Estimates for ideal, clean interfaces

According to estimated r2SCAN+rVV10, a ZrTe(11-20) (P-6m2)/Nb2C(100) (Pnma) stack has a work of separation per unit area of 2.4 J/m².
At the estimated r2SCAN+rVV10 level, a NbAs(001) (I41md)/Ir2Si(001) (Pnma) stack shows a work of separation per unit area of 4.1 J/m².
At the estimated r2SCAN+rVV10 level, a CaTe(100) (Fm-3m)/CsCuO(100) (Cmcm) stack shows a work of separation per unit area of 0.6 J/m².
According to estimated r2SCAN+rVV10, I4/mmm TiAl3(001) on P6/mmm ZrB2(11-20) has a work of separation per unit area of 3.9 J/m².
According to estimated r2SCAN+rVV10, Imma BaAg2(121) on P4/nmm TaMoN(001) has a work of separation per unit area of 1.2 J/m².
According to estimated r2SCAN+rVV10, Pm-3m Fe4N(110) on R3m CsGeI3(11-20) (remark: this method failed a lab check: work of separation) has a work of separation per unit area of 1 J/m².
According to estimated r2SCAN+rVV10, a Pt(111) (Fm-3m)/ScPt3(100) (Pm-3m) stack has a work of separation per unit area of 4.5 J/m².
According to estimated r2SCAN+rVV10, Cmcm LaRh(010) on P63/mcm Zr5Ge3(10-10) has a work of separation per unit area of 2.5 J/m².